Machine-learning estimates, not calculations

At the surrogate HSE06 level, the first-neighbour pair formed by P occupying one O site and the Mg_Si substitutional defect in Si2N2O [Cmc21] shows a neutral-state association energy of 3.03 eV.
According to ML-HSE06, the nearest-neighbour pair of Be substituting for In and Cu at a site normally held by In in cubic In2O3 has a stabilization energy of the pair in Be_In(-1) + Cu_In(0) → Be_In–Cu_In(-1) of 0.61 eV.
At the ML-HSE06 level, Cd on Hf's site next to Y on Hf's site in monoclinic HfO2 shows a binding energy of the pair in charge state 0 of 0.84 eV.
At the ML-HSE06 level, a single Cl interstitial with Zr substituting for Mo as its nearest neighbour in 2H-MoS2 shows a binding energy for E_F pinned at the valence band's top of 1.3 eV.
At the surrogate HSE06 level, Mg on Si's site next to Se on C's site in 4H-SiC [P63mc] shows a binding energy (positive if they attract) (between neutral defects) of 5.89 eV.
According to surrogate HSE06, a nearest-neighbor pair of palladium on the silicon site and molybdenum on the silicon site in diamond cubic Si [Fd-3m] has a charge-neutral pair binding energy of 1.28 eV.
According to estimated HSE06, a Na atom at an interstitial site beside an Y atom occupying a Si site in α-quartz SiO2 has a E_B (neutral) of 6.87 eV.
According to surrogate HSE06, the Ag_In-Fe_Ga complex in CuAu-I ordered InGaAs2 [P-4m2] (an ordered alloy) has a neutral complex dissociation energy of 0.21 eV.